# Surrogate-model predictions (not first-principles results)

When monoclinic La₂IrSn₂ [C2/m, no. 12] is calculated with ML-r2SCAN, the width of the hyperbolic frequency range is 0.00 eV.
We ran ML-r2SCAN on tetragonal Sc₃TiAl₄ [P4/mmm, no. 123] and found that its width of the hyperbolic frequency range is 0.00 eV.
We ran ML-r2SCAN on orthorhombic Dy₃Ir₄Ga₄ [Immm, no. 71] and found that its width of the hyperbolic frequency range is 0.00 eV.
When hexagonal MnAgGe [P6₃/mmc, no. 194] is calculated with ML-r2SCAN, the width of the hyperbolic frequency range is 0.00 eV.
When monoclinic Ti₅Rh₆In [P2/m, no. 10] is calculated with ML-r2SCAN, the width of the hyperbolic frequency range is 0.00 eV.
We ran ML-r2SCAN on tetragonal Y₂Zn₅Ga₅Ir₂Pd [P4̄m2, no. 115] and found that its width of the hyperbolic frequency range is 0.00 eV.
When monoclinic Y₃PtS [P2₁/m, no. 11] is calculated with ML-r2SCAN+rVV10, the width of the hyperbolic frequency range is 0.00 eV.
When CuAuGa2Al2 [P4mm] is calculated with ML-r2SCAN, the width of the hyperbolic frequency range is 0.00 eV.
When tetragonal Mg₃TiRh₄ [I4/mmm, no. 139] is calculated with ML-r2SCAN, the width of the hyperbolic frequency range is 0.00 eV.
We ran ML-r2SCAN on orthorhombic ScMg₂In [Cmcm, no. 63] and found that its width of the hyperbolic frequency range is 0.00 eV.
We ran ML-r2SCAN on orthorhombic ZrNi₅Si₂ [Immm, no. 71] and found that its width of the hyperbolic frequency range is 0.00 eV.
We ran ML-r2SCAN on tetragonal SrAuAl [P4/nmm, no. 129] and found that its width of the hyperbolic frequency range is 0.36 eV.
When monoclinic Nd₃ZnAl₃ [C2/m, no. 12] is calculated with ML-r2SCAN, the width of the hyperbolic frequency range is 0.00 eV.
We ran ML-r2SCAN on Y3MnIr3Al2 [Amm2] and found that its width of the hyperbolic frequency range is 0.00 eV.
We ran ML-r2SCAN on rhombohedral Ca₂La₃Al₂GaPd₈ [R3̄m, no. 166] and found that its width of the hyperbolic frequency range is 0.00 eV.
When monoclinic Ag₂Zn₄Ga [C2/m, no. 12] is calculated with ML-r2SCAN, the width of the hyperbolic frequency range is 0.00 eV.
We ran ML-r2SCAN on tetragonal YRhB₄ [I4/mmm, no. 139] and found that its width of the hyperbolic frequency range is 0.00 eV.
We ran ML-r2SCAN on orthorhombic Ag₅Sn₅Ir₆ [Fddd, no. 70] and found that its width of the hyperbolic frequency range is 0.00 eV.
We ran ML-r2SCAN+rVV10 on La2YSb3 [Immm] and found that its width of the hyperbolic frequency range is 0.00 eV.
We ran ML-r2SCAN on tetragonal La₂Al₃AgAs₄ [P4̄m2, no. 115] and found that its width of the hyperbolic frequency range is 0.20 eV.
We ran ML-r2SCAN on monoclinic AcNdTc₂As₄ [P2/c, no. 13] and found that its width of the hyperbolic frequency range is 0.00 eV.
We ran ML-r2SCAN on tetragonal LaY₁₄Cu₆PRh₃ [I4̄2m, no. 121] and found that its width of the hyperbolic frequency range is 0.00 eV.
We ran ML-r2SCAN+rVV10 on monoclinic TiCu₃P₂ [P2₁/m, no. 11] and found that its width of the hyperbolic frequency range is 0.00 eV.
We ran ML-r2SCAN on TaNbCo [Cmcm] and found that its width of the hyperbolic frequency range is 0.00 eV.
When orthorhombic NbPt [Cmcm, no. 63] is calculated with ML-r2SCAN, the width of the hyperbolic frequency range is 0.00 eV.
When tetragonal Rb₃TmSc₃MnTe₃ [P4/mmm, no. 123] is calculated with ML-r2SCAN, the width of the hyperbolic frequency range is 0.14 eV.
When orthorhombic YCu₅Zn₇ [Imm2, no. 44] is calculated with ML-r2SCAN, the width of the hyperbolic frequency range is 0.00 eV.
We ran ML-r2SCAN on CaMg2Cu [P4/nmm] and found that its width of the hyperbolic frequency range is 0.00 eV.
When Y7In2Si2C2 [P4/mmm] is calculated with ML-r2SCAN, the width of the hyperbolic frequency range is 0.00 eV.
We ran ML-r2SCAN on hexagonal Hf₁₂Zr₁₂CuAg₃Sb₈ [P6̄m2, no. 187] and found that its width of the hyperbolic frequency range is 0.00 eV.
When tetragonal TaAg [P4/mmm, no. 123] is calculated with ML-r2SCAN, the width of the hyperbolic frequency range is 0.00 eV.
When orthorhombic SrZnCu₁₀ [Pmmm, no. 47] is calculated with ML-r2SCAN, the width of the hyperbolic frequency range is 0.00 eV.